Surrogate-model predictions

YPO4(100) covered by Sn(100) | surrogate r2SCAN+rVV10 (remark: this method failed a lab check: a work of adhesion's change between two substrates) | W_sep: 0.5 J/m2
I4/mmm TiAl3(112) on P3121 AlPO4(10-10) | surrogate r2SCAN+rVV10 (remark: this method failed a lab check: work of separation) | W_sep: 0.7 J/m2
palmierite-type Ba3V2O8(0001) covered by cubic SrZrO3(100) | surrogate r2SCAN+rVV10 | W_sep: 0.7 J/m2
rhombohedral YI3(0001) covered by tetragonal Mo2B(101) | surrogate r2SCAN+rVV10 (remark: this method failed a lab check: work of separation) | W_sep: 0.6 J/m2
Fm-3m ScSb(100) on Pnma ThSe2(101) | surrogate r2SCAN+rVV10 (remark: this method failed a lab check: work of separation) | W_sep: 0.5 J/m2
bcc Ta(100) covered by Pu2C3-type Y2C3(100) | surrogate r2SCAN+rVV10 | W_sep: 3 J/m2
V-terminated VB2(0001) covered by Ca(001) | surrogate r2SCAN+rVV10 (remark: this method has passed no lab check, and failed one on pairs that react) | W_sep: 1.9 J/m2
monoclinic Cu2GeS3(010) covered by orthorhombic Pd3B(001) | surrogate r2SCAN+rVV10 (remark: this method failed a lab check: work of separation) | W_sep: 1.7 J/m2
cubic LaPd3(111) covered by cubic PtAl(111) | surrogate r2SCAN+rVV10 | W_sep: 3 J/m2
cubic SrF2(110) covered by tetragonal TlInSe2(211) | surrogate r2SCAN+rVV10 | W_sep: 0.4 J/m2
hexagonal C(0001) covered by fcc Th(111) | surrogate r2SCAN+rVV10 | W_sep: 1.1 J/m2
scheelite-type SrZnF4(001) covered by CsCl-type HoHg(100) | surrogate r2SCAN+rVV10 (remark: this method failed a lab check: work of separation) | W_sep: 2.4 J/m2
hexagonal C(0001) covered by Heusler Co2MnGe(111) | surrogate r2SCAN+rVV10 | W_sep: 0.7 J/m2
R-3m PtCoO2(0001) on P21/m MoTe2(001) | surrogate r2SCAN+rVV10 | W_sep: 2.6 J/m2
hexagonal NiAs(10-11) covered by tetragonal MoSi2(001) | surrogate r2SCAN+rVV10 | W_sep: 2.9 J/m2
cubic NdB6(111) covered by tetragonal NbP(101) | surrogate r2SCAN+rVV10 | W_sep: 2 J/m2